The following values are all machine-learning estimates of the named functional's results, rather than calculations or measurements. Some random noise has been added.

In this work, the association energy (neutral pair from neutral constituents, isolated defects minus complex) for a Cu<sub>i</sub>-Mn<sub>i</sub> pair in Ge at the ML-estimated DFT-HSE06 level is 0.5 eV.
For a vacant site bordered by one In and three Si in substitutional positions in germanium, the total association energy (energy released when the vacancy and all dopants come together, all species neutral) expected from ML-estimated DFT-HSE06 is about 1.81 eV.
Using ML-estimated DFT-HSE06, we find that the E<sub>bind</sub> for neutral pair from neutral constituents (energy cost of separating the pair) for Hf on Si's site next to In on Si's site in zinc-blende SiGe (F-43m, an ordered alloy) is 0.45 eV.
For the vacancy-dopant cluster binding energy (amount by which the neutral cluster lies below all its isolated neutral parts) for the CB2V complex in diamond-cubic Ge (Fd-3m), the ML-estimated DFT-HSE06 value is 0.5 eV.
In the case of Mo on Ge's site next to N on Ge's site in diamond-cubic Ge (Fd-3m), the association energy for neutral pair from neutral constituents (isolated defects minus complex) from ML-estimated DFT-HSE06 is 2.31 eV.
Estimated binding energy (positive if they attract) (between neutral defects) for the complex formed by an Y substitutional on Ge and a Hf substitutional on Si in zinc-blende Si0.5Ge0.5 (an ordered alloy) (ML-estimated DFT-HSE06): 2.46 eV.
The ML-estimated DFT-HSE06 data give the interstitial binding energy (relative to the existing neutral cluster and a distant neutral interstitial, positive if bound) for the Hf_i defect bound to a vacancy whose nearest neighbours include one P in diamond-cubic Ge (Fd-3m) as 3.13 eV.
At the ML-estimated DFT-HSE06 level, the attachment energy (one extra neutral interstitial joining a neutral cluster, positive if bound) for Ti at an interstitial site added to the PV cluster in diamond-cubic Ge (Fd-3m) is about 3.4 eV.
For Cl_Ge–Mo_Ge in diamond-cubic Ge (#227), the ML-estimated DFT-HSE06 binding energy (positive if they attract) (between neutral defects) is 1.7 eV.
Method: ML-estimated DFT-HSE06; property: total association energy (energy released when the vacancy and all dopants come together, all species neutral); structure: a vacancy with one In and three Te on neighbouring lattice sites in diamond-cubic Ge (Fd-3m); value: 7.3 eV.
The E_bind (positive means attraction) for neutral defects obtained with ML-estimated DFT-HSE06 for a Pt–vacancy defect pair (PtGe–VSi) in zinc-blende Si0.5Ge0.5 (chemically ordered alloy) is about 1.71 eV.
For F on the Ge site adjacent to vanadium in an interstitial position in zinc-blende Si<sub>0.5</sub>Ge<sub>0.5</sub> (ordered alloy), the binding energy E<sub>b</sub> for neutral pair from neutral constituents (positive if bound) expected from ML-estimated DFT-HSE06 is 2.5 eV.
ML-estimated DFT-HSE06 neutral-interstitial binding energy for interstitial F held at the C4V complex in Ge: about 1.8 eV.
For a system consisting of Ge (germanium) containing the Hf interstitial attached to the As4V cluster, the ML-estimated DFT-HSE06 interstitial trapping energy (energy before capture minus energy after, neutral charge states throughout) is about 1.6 eV.
With exchange and correlation described by ML-estimated DFT-HSE06, the binding energy E_b (neutral defects, > 0 is attractive) for Pt on Ge's site next to interstitial O in zinc-blende SiGe (F-43m, an ordered alloy) is about 0.3 eV.
The ML-estimated DFT-HSE06 value of the binding energy (positive if they attract) (between neutral defects) for the $\mathrm{B_{Ge}}$-$\mathrm{Sn_{Si}}$ associate in zinc-blende GeSi (alloy in an ordered configuration) is -0.05 eV.
Within ML-estimated DFT-HSE06, the binding energy (positive if they attract) (between neutral defects) for germanium-site bromine complexed with germanium-site lithium (BrGe–LiGe) in zinc-blende SiGe (ordered mixed crystal) comes to 3.68 eV.
We report the ML-estimated DFT-HSE06 binding energy of the complex (positive if bound) for neutral pair from neutral constituents for the complex formed by an arsenic substitutional on germanium and scandium in an interstitial position (As_{Ge}–Scᵢ) in zinc-blende SiGe (ordered alloy) as 0.6 eV.
